Surrogate-model predictions for known or invented materials (not first-principles results).

Calculations on tetragonal PdPSbO₆ (space group P4₂nm, no. 102) with ML-r²SCAN+U and PBEsol+U yield a band center of the strongest IR absorption of 669 cm-1. Calculations on tetragonal GaAgSiS₄ (space group I-4, no. 82) with ML-r²SCAN yield a band center of the strongest IR absorption of 488 cm-1. With ML-r²SCAN, we obtain for orthorhombic Zn₆Ca₄Si₃Sb₄O₂₈ (space group Imma, no. 74) a band center of the strongest IR absorption of 749 cm-1. Calculations on hexagonal SnCuLa₃Se₇ (space group P6₃, no. 173) with ML-r²SCAN+rVV10 and r²SCAN yield a band center of the strongest IR absorption of 156 cm-1. Calculations on monoclinic AuAgMgGeS₄ (space group P2₁/m, no. 11) with ML-r²SCAN+rVV10 and r²SCAN yield a band center of the strongest IR absorption of 362 cm-1. With ML-r²SCAN+U and HSE06, we obtain for rhombohedral MnMgGe₂O₆ (space group R3, no. 146) a band center of the strongest IR absorption of 474 cm-1. With ML-r²SCAN, we obtain for trigonal Li₃TaAl₆H₃RhO₁₆ (space group P-3m1, no. 164) a band center of the strongest IR absorption of 829 cm-1. Calculations on rhombohedral ErKS₂ (space group R-3m, no. 166) with ML-r²SCAN+rVV10 and r²SCAN yield a band center of the strongest IR absorption of 188 cm-1. Calculations on LiGaGeS4 (space group I-4) with ML-r²SCAN yield a band center of the strongest IR absorption of 366 cm-1. With ML-r²SCAN, we obtain for orthorhombic CaOCNI (space group Pnma, no. 62) a band center of the strongest IR absorption of 2370 cm-1. Calculations on monoclinic MgAg₂GeSe₂S₂ (space group C2, no. 5) with ML-r²SCAN yield a band center of the strongest IR absorption of 358 cm-1. With ML-r²SCAN+rVV10 and r²SCAN, we obtain for SrAl3GaSe7 (space group Pba2) a band center of the strongest IR absorption of 343 cm-1. With ML-r²SCAN, we obtain for orthorhombic monocalcium gallate (space group Imma, no. 74) a band center of the strongest IR absorption of 364 cm-1. With ML-r²SCAN, we obtain for rhombohedral CaSiB₂O₆ (space group R-3, no. 148) a band center of the strongest IR absorption of 1271 cm-1. With ML-r²SCAN+U and HSE06, we obtain for triclinic VAlO₃ (space group P1, no. 1) a band center of the strongest IR absorption of 525 cm-1. Calculations on monoclinic Hf₂BiNdO₇ (space group Cc, no. 9) with ML-r²SCAN yield a band center of the strongest IR absorption of 281 cm-1. With ML-r²SCAN+U and HSE06, we obtain for tetragonal barium zinc fluoride (space group I4₁/a, no. 88) a band center of the strongest IR absorption of 394 cm-1. Calculations on rhombohedral SnCaF₆ (space group R-3, no. 148) with ML-r²SCAN yield a band center of the strongest IR absorption of 552 cm-1. Calculations on kesterite-type copper manganese tin sulfide with ML-r²SCAN and HSE06 yield a band center of the strongest IR absorption of 310 cm-1. Calculations on Sr2SnO2S2 (space group P-1) with ML-r²SCAN+U and HSE06 yield a band center of the strongest IR absorption of 473 cm-1. Calculations on monoclinic Er₂Sc₄AsAuO₁₂ (space group C2/c, no. 15) with ML-r²SCAN yield a band center of the strongest IR absorption of 388 cm-1. Calculations on monoclinic ZrN₂O₆H₂ (space group C2/c, no. 15) with ML-r²SCAN yield a band center of the strongest IR absorption of 1895 cm-1. With ML-r²SCAN+U and HSE06, we obtain for tetragonal Cr₂FeSrO₈ (space group P4₂/m, no. 84) a band center of the strongest IR absorption of 861 cm-1. With ML-r²SCAN+rVV10 and r²SCAN, we obtain for monoclinic BiAs₇Se₁₂ (space group C2/m, no. 12) a band center of the strongest IR absorption of 62 cm-1.